Surrogate-model predictions

We ran ML-r²SCAN+rVV10 on tetragonal NbGa3(101)/orthorhombic SrSn(010) and found that its work of separation is 1.29 J/m^2.
When monoclinic TaSb2(001)/cubic V(111) is calculated with ML-r²SCAN+rVV10, the work of separation is 3.89 J/m^2.